# Properties predicted by machine learning for real and hypothetical materials

## trigonal K₃Y₂BiSe₆ (P31m)
ML-hybrid DFT (HSE06) results
estimated least direct gap: 3.13 eV

## orthorhombic CaAlCrO₄ (Imma)
ML-hybrid DFT (HSE06) results
estimated least direct gap: 4.70 eV

## monoclinic Zn₄V₂O₉ (P2₁)
ML-hybrid DFT (HSE06) results
estimated least direct gap: 4.12 eV

## cubic rubidium perrhenate (RbReO₄) (P2₁3)
ML-PBE0 results
estimated least direct gap: 6.91 eV

## Sc2TiS5 (C2/c)
ML-hybrid DFT (HSE06) results
estimated least direct gap: 1.41 eV

## hexagonal FeZr₂O₆ (P6₃/m)
ML-r2SCAN+U results
estimated least direct gap: 0.98 eV

## monoclinic Ra₃Y₂P₄ (C2/c)
ML-DFT (r2SCAN) results
estimated least direct gap: 1.39 eV

## tetragonal PbMg₂₈Cd₂ZnO₃₂ (I4/mmm)
ML-DFT (r2SCAN) results
estimated least direct gap: 2.90 eV

## monoclinic C₅Na₁₁FN₄O (P2₁)
ML-r2SCAN+rVV10 results
estimated least direct gap: 2.04 eV

## rhombohedral (P₄S₆)(S₈)₃ (R3)
ML-hybrid DFT (HSE06) results
estimated least direct gap: 3.29 eV

## monoclinic CaTmAlTiO₆ (Pc)
ML-hybrid DFT (HSE06) results
remark: 4f levels left out
estimated least direct gap: 5.02 eV

## monoclinic C₁₂H₈CoN₄ (C2/c)
ML-r2SCAN+rVV10 results
estimated least direct gap: 1.62 eV

## orthorhombic Li₂YScS₄ (Fdd2)
ML-DFT (r2SCAN) results
estimated least direct gap: 2.10 eV

## rhombohedral La₂CdGeO₆ (R3̄)
ML-DFT (r2SCAN) results
estimated least direct gap: 4.09 eV

## orthorhombic Te₂InGaSe₅ (Fddd)
ML-hybrid DFT (HSE06) results
estimated least direct gap: 1.22 eV

## rhombohedral KNa₃(NO₃)₄ (R32)
ML-hybrid DFT (HSE06) results
estimated least direct gap: 4.90 eV

## rhombohedral ScCr₅O₈ (R3̄m)
ML-hybrid DFT (HSE06) results
estimated least direct gap: 2.39 eV

## Na2P2S6 (Immm)
ML-r2SCAN+rVV10 results
estimated least direct gap: 2.09 eV

## orthorhombic Lu₂CaB₈O₁₆ (Pnn2)
ML-r2SCAN+U results
estimated least direct gap: 6.15 eV

## monoclinic ZnNiSb₂O₅ (P2₁/c)
ML-hybrid DFT (HSE06) results
estimated least direct gap: 3.61 eV

## tetragonal Pr₂VSbO₈ (I4̄m2)
ML-hybrid DFT (HSE06) results
remark: 4f levels left out
estimated least direct gap: 4.71 eV

## rhombohedral C₈H₂Ca₂O₆ (R3̄)
ML-r2SCAN+rVV10 results
estimated least direct gap: 3.52 eV

## Hf5Ni4PtSnSb4 (I-4)
ML-hybrid DFT (HSE06) results
estimated least direct gap: 1.11 eV

## Sr2Lu6ZrNpO14 (Imm2)
ML-DFT (r2SCAN) results
estimated least direct gap: 0.61 eV

## rhombohedral LaAlSnF₁₀ (R3̄m)
ML-hybrid DFT (HSE06) results
estimated least direct gap: 8.34 eV

## trigonal LiTlSrF₆ (P3̄1c)
ML-hybrid DFT (HSE06) results
estimated least direct gap: 5.99 eV

## orthorhombic Mg₂ZrO₄ (Imma)
ML-DFT (r2SCAN) results
estimated least direct gap: 4.22 eV

## orthorhombic Cs₉SbAs₂Se₁₂ (Pnma)
ML-hybrid DFT (HSE06) results
estimated least direct gap: 2.10 eV

## monoclinic AmLa₂RhO₆ (P2₁/c)
ML-hybrid DFT (HSE06) results
estimated least direct gap: 2.35 eV

## triclinic P₂₃H₄₅I₃O₃ (P1)
ML-r2SCAN+rVV10 results
estimated least direct gap: 1.20 eV

## hexagonal LaV₃O₉ (P6₃/m)
ML-hybrid DFT (HSE06) results
estimated least direct gap: 4.54 eV

## monoclinic Ba₂Ag₂US₅ (C2/m)
ML-r2SCAN+rVV10 results
estimated least direct gap: 0.67 eV